Machine-learning estimates, not calculations

When the complex formed by the Si self-interstitial and a C-on-Si substitution (Si(i)–C(Si)) in zincblende Si0.5Ge0.5 (ordered mixed crystal) is calculated with ML-estimated HSE, the binding energy (positive if they attract) (C_Si(0) + Si_i(+1) → C_Si–Si_i(+1)) is 1.17 eV.

When the complex formed by a Mn interstitial and a Sn-on-Al substitution (Mn(i)–Sn(Al)) in α-Al2O3 in R-3c, no. 167 is calculated with surrogate HSE, the binding energy (positive if they attract) (Sn_Al(+1) + Mn_i(+3) → Sn_Al–Mn_i(+4)) is -1.34 eV.

We ran estimated HSE on the complex formed by a Cr interstitial and a Ga-on-Si substitution (Cr(i)–Ga(Si)) in α-quartz SiO2 in P3_221, no. 154 (remark: shallow levels aren't counted) and found that its transition level above valence band (0/-1) is 5.91 eV.

We ran ML-HSE on Nb(i) migration in α-quartz GeO2 in P3_121, no. 152 (2+ charge state) and found that its migration barrier is 0.94 eV.

We ran estimated HSE on La on Sn's site next to Si on Sn's site in rutile SnO2 in P42/mnm (remark: shallow levels aren't counted) and found that its transition level below conduction band (0/-1) is 1.62 eV.

When Cd on Ga's site next to interstitial C in wurtzite GaN in P63mc is calculated with surrogate HSE (remark: shallow levels aren't counted), the transition level above valence band (0/-1) is 2.47 eV.

When the complex formed by a Cu interstitial and a Zr-on-Si substitution (Cu(i)–Zr(Si)) in hafnon (HfSiO4) is calculated with estimated HSE (remark: shallow levels aren't counted), the transition level above valence band (+2/+1) is 2.28 eV.

When the complex formed by a Mg-on-Hf substitution and a Cu-on-Hf substitution (Mg(Hf)–Cu(Hf)) in ordered Hf0.5Zr0.5O2 in Pc, no. 7 (ordered mixed crystal) is calculated with ML-predicted HSE, the binding energy (positive if they attract) (Cu_Hf(-1) + Mg_Hf(-2) → Cu_Hf–Mg_Hf(-3)) is 0.34 eV.

We ran ML-predicted HSE on the complex formed by a H interstitial and a Cu interstitial (H(i)–Cu(i)) in C in Fd-3m, no. 227 (remark: shallow levels aren't counted) and found that its transition level above valence band (+2/+1) is 0.15 eV.

We ran ML-predicted HSE on Li on Sc's site next to Mg on Sc's site in cubic Sc2O3 in Ia-3 (remark: shallow levels aren't counted) and found that its transition level above valence band (0/-1) is 1.05 eV.

We ran ML-HSE on Fe on Hf's site next to W on Hf's site in monoclinic HfO2 in P21/c and found that its binding energy (positive if they attract) (Fe_Hf(-2) + W_Hf(-1) → Fe_Hf–W_Hf(-3)) is -0.36 eV.

We ran estimated HSE on the complex formed by a Ca-on-Si substitution and an Al-on-Si substitution (Ca(Si)–Al(Si)) in beta-Si3N4 (remark: shallow levels aren't counted) and found that its transition level above valence band (-1/-2) is 1.85 eV.

When the complex formed by a P-on-In substitution and a Fe-on-Ga substitution (P(In)–Fe(Ga)) in CuAu-I ordered In0.5Ga0.5As in P-4m2, no. 115 (ordered mixed crystal) is calculated with ML-predicted HSE, the binding energy (positive if they attract) (Fe_Ga(-1) + P_In(+2) → Fe_Ga–P_In(+1)) is 0.64 eV.

We ran ML-estimated r²SCAN on migration of the Cu(N)–V(N) pair in WC-type TaN in P-6m2, no. 187 and found that its migration barrier is 4.68 eV.

We ran ML-HSE on the complex formed by a Ni interstitial and an Y-on-Al substitution (Ni(i)–Y(Al)) in wurtzite AlN in P6_3mc, no. 186 and found that its binding energy (positive if they attract) (Y_Al(0) + Ni_i(-1) → Y_Al–Ni_i(-1)) is 0.52 eV.

When Lu(i) migration in bixbyite Y2O3 in Ia-3, no. 206 (3+ charge state) is calculated with surrogate r²SCAN, the migration barrier is 1.92 eV.

We ran ML-estimated r²SCAN on Hf(i) migration in monoclinic ZrO2 in P2_1/c, no. 14 (3+ charge state) and found that its migration barrier is 2.36 eV.

When Sb(i) migration in β-Ga2O3 in C2/m, no. 12 (1- charge state) is calculated with surrogate HSE, the migration barrier is 0.47 eV.

When the complex formed by a H interstitial and a Zn-on-Be substitution (H(i)–Zn(Be)) in wurtzite BeO is calculated with surrogate HSE, the binding energy (positive if they attract) (between neutral defects) is 0.29 eV.

When the complex formed by a Ta-on-Mo substitution and a Ca-on-Mo substitution (Ta(Mo)–Ca(Mo)) in molybdenite (MoS2) in P6_3/mmc, no. 194 is calculated with ML-HSE (remark: shallow levels aren't counted), the transition level above valence band (-1/-2) is 0.72 eV.

We ran estimated HSE on the complex formed by a Cu interstitial and a Be interstitial (Cu(i)–Be(i)) in c-Si (remark: shallow levels aren't counted) and found that its transition level above valence band (+1/0) is 0.99 eV.

We ran ML-estimated HSE on the complex formed by an Y-on-Cu substitution and a Ga-on-O substitution (Y(Cu)–Ga(O)) in Cu2O in Pn-3m, no. 224 (remark: shallow levels aren't counted) and found that its transition level above valence band (+3/+1) is 0.11 eV.

We ran ML-predicted HSE on the complex formed by a Li interstitial and a Cl-on-Si substitution (Li(i)–Cl(Si)) in 4H-SiC and found that its binding energy (positive if they attract) (Cl_Si(-1) + Li_i(+1) → Cl_Si–Li_i(0)) is 1.84 eV.

We ran ML-predicted HSE on the complex formed by a F interstitial and a Ni-on-Cd substitution (F(i)–Ni(Cd)) in zincblende CdTe in F-43m, no. 216 (remark: shallow levels aren't counted) and found that its transition level above valence band (0/-1) is 0.22 eV.